BiCl's room-temperature ML-estimated electron effective mass is 0.338 m₀.